# ML estimates for known or invented materials (not calculations)

When monoclinic Na7O6P [P21] (temperature: 300) is calculated with ML-r2SCAN, the mean lattice thermal conductivity with one isotope of each element at 300 K by the Boltzmann equation in r2SCAN is 1.3 W/(m K).

When cubic B6Mn4O13 [I-43m] (at 300 K) is calculated with ML-r2SCAN+U, the isotopically pure lattice thermal conductivity is 22 W/(m K).

When triclinic MgN3Sr2 [P-1] (at 300 K) is calculated with ML-r2SCAN, the isotopically pure lattice thermal conductivity is 4 W/(m K).

When tetragonal Bi2Cl4S [I4/mcm] is calculated with ML-r2SCAN+rVV10, the mean lattice thermal conductivity with one isotope of each element at 300 K by the Boltzmann equation in r2SCAN is 1.0 W/(m K).

When NaCuSnTeSe [Pnma] is calculated with ML-r2SCAN, the mean lattice thermal conductivity with one isotope of each element at 300 K by the Boltzmann equation in r2SCAN is 0.6 W/(m K).

We ran ML-r2SCAN+rVV10 on monoclinic Al8As15Ga4In3 [P21] (temperature: 300) and found that its mean lattice thermal conductivity with one isotope of each element at 300 K by the Boltzmann equation in r2SCAN is 19 W/(m K).

When cubic Na8Sb4Ti [Fd-3m] (at 300 K) is calculated with ML-r2SCAN+rVV10, the isotopically pure lattice thermal conductivity is 1.1 W/(m K).

We ran ML-r2SCAN+rVV10 on trigonal Nd2S6Sr5Te2 [P-3m1] and found that its mean lattice thermal conductivity with one isotope of each element at 300 K by the Boltzmann equation in r2SCAN is 4 W/(m K).

We ran ML-r2SCAN on KMgP [P4/nmm] (at 300 K) and found that its isotopically pure lattice thermal conductivity is 5 W/(m K).

We ran ML-r2SCAN on RbBaPO4 [Pnma] (at 300 K) and found that its isotopically pure lattice thermal conductivity is 1.1 W/(m K).

When tetragonal BeOsSi [I4mm] (temperature: 300) is calculated with ML-r2SCAN, the mean lattice thermal conductivity with one isotope of each element at 300 K by the Boltzmann equation in r2SCAN is 33 W/(m K).

We ran ML-r2SCAN on triclinic CaH4O8P2 [P-1] (at 300 K) and found that its isotopically pure lattice thermal conductivity is 2.1 W/(m K).

When K2In2B2P4O16(OH)2 [P-1] (at 300 K) is calculated with ML-r2SCAN, the isotopically pure lattice thermal conductivity is 1.9 W/(m K).

When triclinic AgCuEuF6 [P-1] (at 300 K) is calculated with ML-r2SCAN, the isotopically pure lattice thermal conductivity is 1.3 W/(m K).

We ran ML-r2SCAN on La2BeSe4 [Fd-3m] and found that its mean lattice thermal conductivity with one isotope of each element at 300 K by the Boltzmann equation in r2SCAN is 2.0 W/(m K).

We ran ML-r2SCAN+rVV10 on monoclinic Pt2SSn2Te [P21] and found that its mean lattice thermal conductivity with one isotope of each element at 300 K by the Boltzmann equation in r2SCAN is 10 W/(m K).

When orthorhombic SSe3Zn4 [Pmn21] is calculated with ML-r2SCAN+rVV10, the mean lattice thermal conductivity with one isotope of each element at 300 K by the Boltzmann equation in r2SCAN is 16 W/(m K).

When orthorhombic AsSbSe3 [Pnma] is calculated with ML-r2SCAN+rVV10, the mean lattice thermal conductivity with one isotope of each element at 300 K by the Boltzmann equation in r2SCAN is 1.0 W/(m K).

We ran ML-r2SCAN on trigonal Cd5SSe4 [P3m1] and found that its mean lattice thermal conductivity with one isotope of each element at 300 K by the Boltzmann equation in r2SCAN is 5 W/(m K).

When tetragonal MgSe4SnZn2 [I-42m] is calculated with ML-r2SCAN, the mean lattice thermal conductivity with one isotope of each element at 300 K by the Boltzmann equation in r2SCAN is 2.7 W/(m K).

When orthorhombic C3H7MnNO6 [Pna21] (at 300 K) is calculated with ML-r2SCAN+U, the isotopically pure lattice thermal conductivity is 1.2 W/(m K).

When triclinic Ga5In5Li2Se8Te8 [P1] (at 300 K) is calculated with ML-r2SCAN, the isotopically pure lattice thermal conductivity is 2.5 W/(m K).

When rhombohedral AsFeSZn [R3m] is calculated with ML-r2SCAN+rVV10, the mean lattice thermal conductivity with one isotope of each element at 300 K by the Boltzmann equation in r2SCAN is 15 W/(m K).

When cubic BaCaGe [F-43m] (temperature: 300) is calculated with ML-r2SCAN+rVV10, the mean lattice thermal conductivity with one isotope of each element at 300 K by the Boltzmann equation in r2SCAN is 3.0 W/(m K).